formula & symmetry & case & method & formation energy [eV] \\
\hline
PdCuSc$_2$ & Fm$\bar{3}$m & neutral missing Pd atom, Pd-rich growth conditions & ML-r2SCAN & 2.43 \\